formula & symmetry & theory & absorption cross section per particle volume (C$_{abs}$/V) for a small sphere immersed in water, 700 to 1350 nm [μm²/μm³] \\
\hline
Na2Au3Al2 & Cmmm & ML-r2SCAN & 4.65 \\
Nb$_{2}$VGaAu$_{2}$ & C2/m & ML-r2SCAN & 4.06 \\
Ba$_{2}$GaSn$_{7}$ & P$\bar{4}$m2 & ML-r2SCAN & 3.97 \\
Zr$_{4}$Ga$_{15}$Mo$_{14}$C$_{9}$ & Cmmm & ML-r2SCAN & 4.07 \\
LaAg$_{2}$Zn & Cmcm & ML-r2SCAN & 4.56 \\
MgPtCuZn & F-43m & ML-r2SCAN & 1.16 \\
Ag$_{3}$SbSe$_{4}$ & P$\bar{4}$3m & ML-r2SCAN+rVV10 & 7.91 \\
Sr$_{8}$P$_{2}$Ge & Immm & ML-r2SCAN & 9.2 \\